Estimated by a model fitted to DFT

| Compound | Functional | Ideal work of separation [J/m^2] |
|---|---|---|
| tetragonal HgCdTe₂(100) [zincblende (110)] grown on zinc-blende BeTe(110) | ML-r²SCAN+rVV10 | 0.17 |